ML estimates (not first-principles results)

- VSb<sub>2</sub>Se<sub>7</sub> (#12): ML-r2SCAN+rVV10 plasma energy 1.43 eV
- C15 PrMg<sub>2</sub>(110) deposited on monoclinic TaON(11-1): ML-r2SCAN+rVV10 (remark: this method failed a lab check) work of separation per unit area 2.12 J m-2
- amorphous Sc51P49 oxide: ML-r²SCAN (remark: a learned potential made the glass) total dielectric constant (electronic + ionic) 9.7
- RuTlH<sub>2</sub>Cl<sub>8</sub> (#2): ML-HSE predicted band gap 1.70 eV
- Ru<sub>4</sub>MnZr<sub>5</sub> (#123): ML-r²SCAN bulk modulus 162 GPa
- BaTe3 (P-421m), Br on Te's site, in the growth that favours it most: ML-r2SCAN+rVV10 with HSE06 band edges (remark: further charges may be stable) defect formation energy at mid-gap 0.86 eV
- Ge2VO6 (C2/c): ML-r2SCAN+U conduction-band effective mass 6.4 mₑ
- W<sub>3</sub>AcRbS<sub>13</sub> (#4): ML-HSE predicted band gap 2.41 eV
- Ba2BiCu4O8 (Cmmm): ML-r2SCAN+U plasma energy 1.95 eV
- TiNaKF<sub>6</sub> (#5): ML-r2SCAN+rVV10 effective mass of holes 36 mₑ
- cubic TlBr(110) on a hexagonal ZnO(10-10) substrate: ML-r2SCAN+rVV10 with HSE06 band edges valence band offset of TlBr with respect to ZnO 0.70 eV
- Ru(0001) on MgF2(101) (rutile structure): ML-r2SCAN+rVV10 with HSE06 band edges E<sub>c</sub> − E<sub>F</sub> at the interface 3.40 eV
- 1L SnO in contact with ZrSiTe: ML-r2SCAN+rVV10 ideal work of separation (unrelaxed) 0.39 J m-2
- a-SiSrTaO<sub>x</sub>N<sub>y</sub> (Si:Sr:Ta = 76:15:9, O:N = 67:33): an ML model of a learned potential mass density (ρ) 3.47 g/cm^3
- PaAg<sub>3</sub>Te<sub>4</sub> (100) surface (#215): ML-r2SCAN+rVV10 ionisation energy 4.62 eV
- Mg<sub>12</sub>La<sub>4</sub>B<sub>12</sub>O<sub>5</sub> (#25): ML-r²SCAN (remark: without LO-TO splitting) highest-frequency Γ mode without LO–TO splitting 947 cm^-1
- Rb6Li6CeSnO10 (Cmcm): ML-HSE predicted band gap 4.09 eV
- PdPt3Au (P21/m): ML-r²SCAN plasma energy 4.26 eV
- BiZnSb<sub>2</sub> (#122): ML-r2SCAN+rVV10 shear modulus G 8.3 GPa
- MgCd3Te4 (I-42m), Te on Cd's site: ML-r2SCAN+rVV10 with HSE06 band edges (remark: further charges may be stable) transition level ε(0/1−) measured from the VBM 1.51 eV
- BaCaSiO<sub>3</sub>CN<sub>2</sub> (11-2) surface (#9): ML-r²SCAN E<sub>surf</sub> 0.75 J m-2
- Al<sub>4</sub>RhLi<sub>3</sub> (110) surface (#229): ML-r²SCAN electron work function 3.65 eV
- WSm<sub>2</sub>O<sub>6</sub> (#19), temp. 300 K: ML-r²SCAN isotopically pure lattice thermal conductivity 2.93 W/(m K)
- Cu(001) on CeO2(110) (fluorite structure): ML-r2SCAN+rVV10 (remark: this method failed a lab check) interface separation energy 1.40 J m-2
- Cu<sub>3</sub>SrO<sub>4</sub> (#31), temp. 300 K: ML-r²SCAN isotopically pure lattice thermal conductivity 4.9 W/(m K)
- CdInPS (R3m), F on S's site, in the growth that favours it most: ML-r2SCAN+rVV10 with HSE06 band edges (remark: further charges may be stable) defect formation energy at mid-gap 0.72 eV
- 1L h-BN in contact with Ru(10-10): ML-r2SCAN+rVV10 ideal work of separation (unrelaxed) 0.74 J m-2
- Tl3Cd2RuI2Cl7 (C2): ML-r2SCAN+rVV10 effective mass of holes 4.1 mₑ
- In<sub>0.125</sub>Al<sub>0.875</sub>As<sub>0.375</sub>P<sub>0.625</sub>/AlP interface on a (001) InP substrate: ML-HSE06 + spin-orbit coupling (remark: this method failed a lab check) valence band offset of In<sub>0.125</sub>Al<sub>0.875</sub>As<sub>0.375</sub>P<sub>0.625</sub> with respect to AlP 0.14 eV
- AlRh/a-HfSiO<sub>4</sub> interface: ML-r²SCAN (remark: a learned potential made the glass) work of separation W<sub>sep</sub> without relaxation 1.12 J m-2
- Sc2Ir2Ga3 (C2/m): ML-r²SCAN predicted band gap 0.00 eV
- CoCaP<sub>2</sub>O<sub>7</sub> (#2): ML-r2SCAN+U effective mass of holes 16.5 mₑ